Surrogate-model predictions

1. polar orthorhombic HfO2 (Pca21), Cu_i–Cu_Hf center: ML-estimated HSE (remark: shallow levels aren't counted) transition level ε(+/2+) measured from the VBM 0.81 eV